sodium lithium titanium sulfide (Na₅Li₃Ti₂S₈) (#3)
functional: ML-hybrid DFT (HSE06)
electronic permittivity: 3.92

rubidium mercury lead sulfide (Rb₂HgPbS₄) (#7)
functional: ML-DFT (r2SCAN)
electronic permittivity by r2SCAN: 4.88

rubidium scandium bromide (Rb₃Sc₂Br₉) (#5)
functional: ML-hybrid DFT (HSE06)
electronic permittivity: 3.08

Ba2Mg2O2TeSe (P3m1)
functional: ML-DFT (r2SCAN)
electronic permittivity: 4.51

AsCoLaO₆ (#5)
functional: ML-r²SCAN+U and HSE06
electronic permittivity: 4.75

H₂N₂O₄Si₃ (#122)
functional: ML-hybrid DFT (HSE06)
electronic permittivity: 2.37

AlBe₆K₃O₂₄P₆ (#167)
functional: ML-DFT (r2SCAN)
electronic permittivity: 2.40

C₂₀H₁₈N₄O₄ (#163)
functional: ML-hybrid DFT (HSE06)
electronic permittivity: 3.01

BiCdInMgO₆ (#65)
functional: ML-r²SCAN and HSE06
electronic permittivity: 4.43

gallium yttrium oxide (Ga₃YO₆) (#148)
functional: ML-DFT (r2SCAN)
electronic permittivity: 3.94

rubidium aluminum titanium oxide (RbAlTiO₄) (#33)
functional: ML-DFT (r2SCAN)
electronic permittivity by r2SCAN: 2.72

Bi₂IrO₁₅P₃Sn (#2)
functional: ML-r²SCAN and HSE06
electronic permittivity: 3.94

barium platinum oxide (Ba₄PtO₆) (#167)
functional: ML-DFT (r2SCAN)
electronic permittivity: 4.65

beryllium thulium tin nitride (BeTm₂SnN₄) (#31)
functional: ML-DFT (r2SCAN)
electronic permittivity by r2SCAN: 6.32

sodium lutetium oxide (NaLuO₂) (#164)
functional: ML-hybrid DFT (HSE06)
electronic permittivity: 3.26

AlBeGeN₃ (#88)
functional: ML-DFT (r2SCAN)
electronic permittivity by r2SCAN: 4.66

Cs3TlSe3 (C2/m)
functional: ML-hybrid DFT (HSE06)
electronic permittivity: 4.00

AgBe₂GaNa₆Se₇ (#12)
functional: ML-DFT (r2SCAN)
electronic permittivity by r2SCAN: 4.83

GdIn3(BO3)4 (P-1)
functional: ML-DFT (r2SCAN)
electronic permittivity: 3.48

CdMgO₈S₂ (#14)
functional: ML-hybrid DFT (HSE06)
electronic permittivity: 2.60

sodium gold chloride (NaAuCl₄) (#15)
functional: ML-hybrid DFT (HSE06)
electronic permittivity: 3.25

BaBiO₆SrY (#2)
functional: ML-DFT (r2SCAN)
electronic permittivity: 4.29

PbSnO3 (Imma)
functional: ML-DFT (r2SCAN)
electronic permittivity: 5.64

beryllium aluminum boride (BeAl₂B₂₈) (#1)
functional: ML-r²SCANh
electronic permittivity: 9.0